Estimated by a model fitted to DFT

SmRh(110)/V₃Ge(110) interface
functional: surrogate r2SCAN+rVV10
work of separation: 3.9 J m⁻²

NaCl(110)/PbTi₃O₇(100) interface
functional: surrogate r2SCAN+rVV10
work of separation: 0.7 J m⁻²

TmIn₃(110)/Si(110) interface
functional: surrogate r2SCAN+rVV10
remark: this method failed a lab check: work of separation
work of separation: 2.1 J m⁻²

Ag₃Sn(001)/ZrSi₂(001) interface
functional: surrogate r2SCAN+rVV10
work of separation: 1.7 J m⁻²

Ti₃AlN(110)/Bi₂Ru₂O₇(110) interface
functional: surrogate r2SCAN+rVV10
work of separation: 5.7 J m⁻²

VB(010)/hexagonal CdSe(0001)B interface
functional: surrogate r2SCAN+rVV10
remark: this method failed a lab check: work of separation
work of separation: 2.4 J m⁻²

HfW₂(100)/Hf₅Ge₃(10-10) interface
functional: surrogate r2SCAN+rVV10
work of separation: 4.4 J m⁻²

Cr(110)/Dy₂O₃(110) interface
functional: surrogate r2SCAN+rVV10
remark: this method failed a lab check: work of separation
work of separation: 2 J m⁻²

CoSi₂(110)/LaRu₂(100) interface
functional: surrogate r2SCAN+rVV10
work of separation: 3.5 J m⁻²

Cu₂SnTe₃(010)/Ba₂ZrO₄(110) interface
functional: surrogate r2SCAN+rVV10
remark: this method failed a lab check: work of separation
work of separation: 0.6 J m⁻²

YGe₃(010)/SmSI(0001) interface
functional: surrogate r2SCAN+rVV10
remark: this method failed a lab check: work of separation
work of separation: 0.9 J m⁻²

LiC(101)/TaON(111) interface
functional: surrogate r2SCAN+rVV10
work of separation: 0.6 J m⁻²

CuBS₂(101)/InNbO₄(110) interface
functional: surrogate r2SCAN+rVV10
work of separation: 1 J m⁻²

Na₃P(0001)/Ba₅Ta₄O₁₅(0001) interface
functional: surrogate r2SCAN+rVV10
work of separation: 1 J m⁻²

Ti₂AlC(0001)/LaZn(110) interface
functional: surrogate r2SCAN+rVV10
work of separation: 2.8 J m⁻²

Ir(100)/BaPd(111) interface
functional: surrogate r2SCAN+rVV10
work of separation: 3 J m⁻²

CoB(001)/Tc(10-10) interface
functional: surrogate r2SCAN+rVV10
work of separation: 5 J m⁻²

CuBr(110)/Si(100) interface
functional: surrogate r2SCAN+rVV10
work of separation: 1.2 J m⁻²

Ag(111)/TiGa₃(112) interface
functional: surrogate r2SCAN+rVV10
work of separation: 2 J m⁻²

NdZn(100)/YGe(001) interface
functional: surrogate r2SCAN+rVV10
work of separation: 2 J m⁻²

Im-3m Mo(110) on P6/mmm LaCu2(10-11)
functional: surrogate r2SCAN+rVV10
work of separation: 3.1 J m⁻²

ZrH₂(101)/NiS(11-20) interface
functional: surrogate r2SCAN+rVV10
work of separation: 2.1 J m⁻²

Zr(0001) on top of YB-terminated YB₂(11−21) (aluminium diboride structure)
functional: surrogate r2SCAN+rVV10
remark: this method has passed no lab check, and failed one on pairs that react
work of separation: 3.5 J m⁻²

Fm-3m LaTe(100) on P4/nmm PbClF(001)
functional: surrogate r2SCAN+rVV10
remark: this method failed a lab check: work of separation
work of separation: 0.4 J m⁻²

Ta₂C(0001)/BaCO₃(001) interface
functional: surrogate r2SCAN+rVV10
remark: this method failed a lab check: work of separation
work of separation: 0.5 J m⁻²

MoGe₂(001)/TiH₂(101) interface
functional: surrogate r2SCAN+rVV10
work of separation: 2.5 J m⁻²

ScSi(111)/FeAl₆(100) interface
functional: surrogate r2SCAN+rVV10
work of separation: 2.2 J m⁻²

Si₂CN₄(100)/NaH(100) interface
functional: surrogate r2SCAN+rVV10
work of separation: 1.3 J m⁻²

SnO₂(100)/Ar(111) interface
functional: surrogate r2SCAN+rVV10
work of separation: 0.2 J m⁻²

Fm-3m CsH(110) on F-43m ScAuSn(110)
functional: surrogate r2SCAN+rVV10
work of separation: 1.2 J m⁻²

HfMo₂(100)/BiGaO₃(001) interface
functional: surrogate r2SCAN+rVV10
remark: this method failed a lab check: work of separation
work of separation: 3.2 J m⁻²

Ibam Ba2ZnAs2(010) on F-43m NdPdBi(100)
functional: surrogate r2SCAN+rVV10
work of separation: 1.2 J m⁻²